Estimated by a model fitted to DFT

When the Re_Hf-Ta_Hf pair in monoclinic HfO2 is calculated with surrogate HSE06, the pair binding energy for a Fermi level at the conduction band's bottom is -0.05 eV.
When a nearest-neighbor pair of a P_O substitution and a Li_Hf substitution in HfZrO4 [Pc] (an ordered alloy) is calculated with ML-HSE06, the binding energy at E_F = the conduction band's bottom is -0.26 eV.
When a nearest-neighbor pair of lutetium replacing a silicon atom and cadmium substituting for hafnium in hafnon (HfSiO4) is calculated with surrogate HSE06, the binding energy (Fermi level at mid-gap) is -0.56 eV.
We ran surrogate HSE06 on the first-neighbour pair formed by one Al atom in place of a host Sn atom and substitutional Sc on the Sn site in α-SnO [P4/nmm] and found that its complex binding energy, Al_Sn(+1) + Sc_Sn(+1) → Al_Sn–Sc_Sn(+2) is -0.09 eV.
We ran ML-predicted HSE06 on Sb_Cd bound to a nearest-neighbour Cd vacancy, q = -1 in CdTe (zinc-blende) and found that its energy barrier for diffusion (excluding formation) is 1.47 eV.
We ran surrogate r2SCAN on Cl on the O site paired with a O vacancy in charge state +3 in ZrO2 (tetragonal) and found that its migration barrier is 1.44 eV.
When substitutional Ni on the C sublattice diffusing with a C vacancy with charge +2 in SiC [P63mc] (4H) is calculated with ML-predicted r2SCAN, the migration energy is 4.74 eV.
We ran surrogate HSE06 on the interstitial Pt atom [+2] in MoS2 [P63/mmc] (bulk 2H) and found that its kinetic barrier to long-range diffusion is 1.17 eV.
When As on Si's site next to Zn on Si's site in α-quartz SiO2 is calculated with ML-HSE06, the binding energy with the Fermi level at the conduction band's bottom is -1.37 eV.
When a N vacancy next to a Ni atom at an interstitial site in orthorhombic Si2N2O is calculated with ML-HSE06 (remark: shallow levels aren't counted), the transition level below conduction band (+1/0) is 4.09 eV.
When interstitial molybdenum diffusion in Ga2O3 [C2/m] (β-phase, charge +6) is calculated with ML-estimated r2SCAN, the hopping barrier for long-range diffusion is 1.99 eV.
When S in interstitial configuration [-2] in Sc2O3 (bixbyite) is calculated with ML-HSE06, the diffusion barrier is 1.85 eV.
When palladium at a silicon site paired with an extra, interstitial silicon atom in silicon is calculated with ML-estimated HSE06 (remark: shallow levels aren't counted), the +2/+1 charge-state transition energy above the VBM is 0.15 eV.
When an interstitial N atom as a nearest neighbour of Y on the Ga sublattice in wurtzite GaN is calculated with ML-HSE06, the energy released by the reaction Y_Ga(0) + N_i(+1) → Y_Ga–N_i(+1) is 0.03 eV.
When the As_Ga-O_P complex in zinc-blende GaP is calculated with surrogate HSE06, the binding energy evaluated at mid-gap is 1.6 eV.
When the nearest-neighbour configuration of the Ni_i defect and the P_Al substitutional defect in θ-Al2O3 is calculated with surrogate HSE06, the binding energy (positive if they attract) (P_Al(+2) + Ni_i(0) → P_Al–Ni_i(+2)) is 0.64 eV.
When substitutional C on the O site and N at a site normally held by O side by side in rock-salt MgO is calculated with ML-HSE06 (remark: shallow levels aren't counted), the +3/+2 level relative to the VBM is 2.31 eV.
When the nearest-neighbour pair of the Ni_Ga substitutional defect and the Cl_i defect in CuAu-I ordered InGaAs2 [P-4m2] (an ordered alloy) is calculated with estimated HSE06, the energy lowering upon pairing, Ni_Ga(-1) + Cl_i(+1) → Ni_Ga–Cl_i(0) is 0.65 eV.
We ran ML-HSE06 on the 1NN complex of a single C atom replacing O with the Li-on-Zn substitution in wurtzite ZnO [P63mc] and found that its equilibrium binding energy at the valence band's top is 4.02 eV.
When a nearest-neighbor pair of a Sb atom occupying a B site and a B atom occupying a N site in bulk hexagonal BN is calculated with ML-HSE06, the fixed-charge binding energy (q = +2) is 2.47 eV.
When a complex of one Si atom in place of a host C atom and Pt substituting for C at nearest-neighbour separation in diamond is calculated with ML-predicted HSE06, the energy gain upon Pt_C(-2) + Si_C(0) → Pt_C–Si_C(-2) is 0.12 eV.
We ran ML-r2SCAN on the P interstitial with charge +1 in zinc-blende AlAs and found that its migration barrier is 0.87 eV.
When Ru atom at an interstitial site carrying total charge +1 in cuprite Cu2O is calculated with ML-predicted r2SCAN, the energy barrier for diffusion (excluding formation) is 0.94 eV.
We ran ML-predicted r2SCAN on the H_Ru-V_Ru pair in Ru [P63/mmc] (hcp) and found that its kinetic barrier to long-range diffusion is 1.19 eV.